Calculated results with some random noise added

compound	case	theory	binding energy (positive if they attract) (H_i(+1) + O_i(0) → H_i–O_i(+1)) [eV]
α-Al2O3	H_i-O_i complex	approximate HSE06	0.42